Estimates for ideal, clean interfaces

According to ML-predicted r²SCAN+rVV10, the interface between Os(0001) and NbSi2(11−21) (remark: this method has passed no lab check, and failed one on pairs that react) has a work of separation of 5 J/m². According to ML-predicted r²SCAN+rVV10, α-MoGe2(100)/hexagonal Ti(10-11) has a work of separation of 4 J/m². At the ML-predicted r²SCAN+rVV10 level, fcc Au(100)/cubic FeRh(100) shows a work of separation of 4.6 J/m². According to ML-predicted r²SCAN+rVV10, tetragonal Mo3B2(201)/hexagonal NiAs(10-10) has a work of separation of 2.6 J/m². At the ML-predicted r²SCAN+rVV10 level, cubic Fe(110)/rhombohedral NaNO3(10-11) (remark: this method failed a lab check: work of separation) shows a work of separation of 0.5 J/m². According to ML-predicted r²SCAN+rVV10, B2 PrMg(110)/tetragonal HfH2(112) has a work of separation of 2 J/m². At the ML-predicted r²SCAN+rVV10 level, Cmcm Hf3AlN(001) on Fd-3m ZnAl2O4(110) (remark: this method failed a lab check: work of separation) shows a work of separation of 2.1 J/m². According to ML-predicted r²SCAN+rVV10, CoAl(110) on YOF(0001) (rhombohedral oxyfluoride structure) (remark: this method failed a lab check: a work of adhesion's change between two substrates) has a work of separation of 0.4 J/m². At the ML-predicted r²SCAN+rVV10 level, Fm-3m Pt(111) on P63/mmc K3Bi(0001) (remark: this method failed a lab check: work of separation) shows a work of separation of 1.5 J/m². At the ML-predicted r²SCAN+rVV10 level, orthorhombic KAs(001)/cubic MgSe2(100) shows a work of separation of 0.5 J/m². At the ML-predicted r²SCAN+rVV10 level, hexagonal Co(10-10)/cubic Si(100) (remark: this method failed a lab check: work of separation) shows a work of separation of 3.7 J/m². At the ML-predicted r²SCAN+rVV10 level, monoclinic ZnV2O6(001)/orthorhombic ScAlN2(110) [wurtzite (10-10)] shows a work of separation of 2.1 J/m².